{"compound": "ZnO", "space_group": "R3m", "system": "O self-interstitial", "method": "ML-r2SCAN with HSE06 band edges", "remark": "further charges may be stable", "transition level ε(1+/0) measured from the VBM [eV]": 0.7}
{"compound": "AgAlSe2", "space_group": "I-42d", "system": "Al on the Se site", "method": "ML-HSE06", "remark": "further charges may be stable", "transition level ε(1+/0) measured from the VBM [eV]": 1.2}
{"compound": "ZnSiAs2", "space_group": "I-42d", "system": "Mn substituting for Si", "method": "ML-HSE06", "remark": "further charges may be stable", "transition level ε(1+/0) measured from the VBM [eV]": 0.0}
{"compound": "InSi4P", "space_group": "C2", "system": "Si on P's site", "method": "ML-HSE06", "remark": "further charges may be stable", "transition level ε(1+/0) measured from the VBM [eV]": 0.0}
{"compound": "Ba2CaBiSb", "space_group": "P42/m", "system": "Ca on Ba's site", "method": "ML-DD-RSH-CAM", "remark": "further charges may be stable", "transition level ε(1+/0) measured from the VBM [eV]": 0.0}
{"compound": "Mg3Ta2O8", "space_group": "Cmce", "system": "Sr substituting for O", "method": "ML-r2SCAN with HSE06 band edges", "remark": "further charges may be stable", "transition level ε(1+/0) measured from the VBM [eV]": 4.7}
{"compound": "BaMg2P2", "space_group": "P-3m1", "system": "S substituting for P", "method": "ML-HSE06", "remark": "further charges may be stable", "transition level ε(1+/0) measured from the VBM [eV]": 1.8}
{"compound": "Ca2P2S6", "space_group": "P21/c", "system": "S vacancy", "method": "ML-r2SCAN with HSE06 band edges", "remark": "further charges may be stable", "transition level ε(1+/0) measured from the VBM [eV]": 0.8}
{"compound": "MgAl2S4", "space_group": "Pnma", "system": "Cu substituting for Mg", "method": "ML-r2SCAN with HSE06 band edges", "remark": "further charges may be stable", "transition level ε(1+/0) measured from the VBM [eV]": 0.6}
{"compound": "Cs2AuH5", "space_group": "I4mm", "system": "Se substituting for Cs", "method": "ML-r2SCAN with HSE06 band edges", "remark": "further charges may be stable", "transition level ε(1+/0) measured from the VBM [eV]": 1.7}
{"compound": "SrSe", "space_group": "Fm-3m", "system": "Cr substituting for Sr", "method": "ML-r2SCAN+rVV10 with HSE06 band edges", "remark": "further charges may be stable", "transition level ε(1+/0) measured from the VBM [eV]": 1.1}
{"compound": "Rb2TiTe3", "space_group": "C2/m", "system": "Rb self-interstitial", "method": "ML-r2SCAN with HSE06 band edges", "remark": "further charges may be stable", "transition level ε(1+/0) measured from the VBM [eV]": 1.0}
{"compound": "ZnInGaO4", "space_group": "R3m", "system": "Mg substituting for In", "method": "ML-r2SCAN with HSE06 band edges", "remark": "further charges may be stable", "transition level ε(1+/0) measured from the VBM [eV]": 0.3}
{"compound": "PbO", "space_group": "Pbcm", "system": "Pb self-interstitial", "method": "ML-r2SCAN+rVV10 with HSE06 band edges", "remark": "further charges may be stable", "transition level ε(1+/0) measured from the VBM [eV]": 2.2}
{"compound": "BaPd2S4", "space_group": "P21/m", "system": "O on S's site", "method": "ML-r2SCAN with HSE06 band edges", "remark": "further charges may be stable", "transition level ε(1+/0) measured from the VBM [eV]": 0.4}
{"compound": "ReFe15P64", "space_group": "C2", "system": "P on the Re site", "method": "ML-DD-RSH-CAM", "remark": "further charges may be stable", "transition level ε(1+/0) measured from the VBM [eV]": 0.5}
{"compound": "InGa2Sb3", "space_group": "Cc", "system": "Sn substituting for In", "method": "ML-HSE06", "remark": "further charges may be stable", "transition level ε(1+/0) measured from the VBM [eV]": 0.7}
{"compound": "AgCd2InS4", "space_group": "I-42m", "system": "Ga interstitial", "method": "ML-HSE06", "remark": "further charges may be stable", "transition level ε(1+/0) measured from the VBM [eV]": 1.8}
{"compound": "Al5C3N", "space_group": "P63mc", "system": "B substituting for C", "method": "ML-r2SCAN with HSE06 band edges", "remark": "further charges may be stable", "transition level ε(1+/0) measured from the VBM [eV]": 0.1}
{"compound": "Be2Sn2AsP3", "space_group": "C2", "system": "Si on As's site", "method": "ML-r2SCAN+rVV10 with HSE06 band edges", "remark": "further charges may be stable", "transition level ε(1+/0) measured from the VBM [eV]": 0.0}
{"compound": "SrMnBiF", "space_group": "P4/nmm", "system": "F on the Bi site", "method": "ML-HSE06", "remark": "further charges may be stable", "transition level ε(1+/0) measured from the VBM [eV]": 0.4}
{"compound": "La4Ga2O9", "space_group": "R3m", "system": "La self-interstitial", "method": "ML-DD-RSH-CAM", "remark": "further charges may be stable", "transition level ε(1+/0) measured from the VBM [eV]": 6.0}
{"compound": "LiAl(NH2)4", "space_group": "P21/c", "system": "Mg substituting for Al", "method": "ML-r2SCAN with HSE06 band edges", "remark": "further charges may be stable", "transition level ε(1+/0) measured from the VBM [eV]": 0.9}